{"compound": "amorphous Te-Sb-S (31 at.% Sb and 12 at.% S, balance Te)", "method": "ML-r2SCAN+rVV10", "remark": "a learned potential made the glass", "formation energy relative to the pure elements [eV per atom]": 0.0}
{"compound": "orthorhombic ZrSi₂ (001)/trigonal ZrSe₂ (0001) interface", "method": "ML-r2SCAN+rVV10 with HSE06 band edges", "remark": "this method failed a lab check", "Schottky barrier Φn [eV]": 0.1}
{"compound": "Cr₃Sn₂O₈", "space_group": "#186", "system": "neutral Cr-site vacancy (V(Cr)), chromium chemical potential at its upper limit", "method": "ML-r2SCAN+U", "defect formation energy [eV]": 5.8}
{"compound": "Fm-3m Au(111) on Fdd2 Sr3P4(010)", "method": "ML-r2SCAN+rVV10 with HSE06 band edges", "remark": "this method failed a lab check", "Schottky barrier Φn [eV]": 0.7}